Machine-learning estimates, not calculations

estimated r²SCAN+rVV10 predicts that Pm-3m HfIr3(110) on Fm-3m Rh(100) has a work of separation of 5.68 J m-2. estimated r²SCAN+rVV10 gives I4/mcm Ta2Ni(110) on Pm-3m RuAl(110) a work of separation of 4.98 J m-2. estimated r²SCAN+rVV10 predicts that tetragonal Ta5Ge3 (110) on tetragonal AlInAs2 (112) [zincblende (110)] (remark: this method failed a lab check: work of separation) has a work of separation of 2.22 J m-2. estimated r²SCAN+rVV10 predicts that Fddd TiGe2(010) on I4/mmm TaNi2(110) has a work of separation of 3.29 J m-2. estimated r²SCAN+rVV10 predicts that rhombohedral Y2C (0001) on C15 YPt2 (110) has a work of separation of 3.13 J m-2. estimated r²SCAN+rVV10 gives cubic LiZn (100) on tetragonal PrOI (001) (remark: this method failed a lab check: work of separation) a work of separation of 0.29 J m-2. estimated r²SCAN+rVV10 predicts that orthorhombic Nb3B4 (001) on MoSi2-type TaNi2 (110) has a work of separation of 4.5 J m-2. estimated r²SCAN+rVV10 predicts that Pm-3m SrMnO3(100) on P-1 HfZrO4(001) [baddeleyite (001)] has a work of separation of 2.41 J m-2.